# Output of a DFT surrogate for real and hypothetical materials (not simulated directly)

crystal  symmetry  method  E_form [eV atom⁻¹]
orthorhombic Gd₇ScGe₆O₂₄  Imm2  ML-DFT (r2SCAN)  -2.9